## CeNb₃V₄In₁₁O₃₆ (C2/m, #12)
ML-r²SCAN results
remark: without LO-TO splitting
top zone-centre optical mode: 900 cm^-1

## Sc2GeO5 (P-1)
ML-r²SCAN results
remark: without LO-TO splitting
top zone-centre optical mode: 819 cm^-1

## terbium oxytelluride (Tb₂O₂Te) (I4/mmm, #139)
ML-r²SCAN results
remark: without LO-TO splitting
top zone-centre optical mode: 511 cm^-1

## BiLa₂AlS₆ (P2₁/m, #11)
ML-r2SCAN+rVV10 results
remark: without LO-TO splitting
top zone-centre optical mode: 478 cm^-1

## BaC2 (I-4m2)
ML-r2SCANh results
remark: without LO-TO splitting
top zone-centre optical mode: 1911 cm^-1

## La2CoGeO6 (R-3)
ML-r2SCAN+U results
remark: without LO-TO splitting
top zone-centre optical mode: 705 cm^-1

## CaYCu₂Sn₂ (Cm, #8)
ML-r²SCAN results
remark: without LO-TO splitting
top zone-centre optical mode: 209 cm^-1

## Ge₂SiS₄ (P2₁/c, #14)
ML-r2SCAN+rVV10 results
remark: without LO-TO splitting
top zone-centre optical mode: 558 cm^-1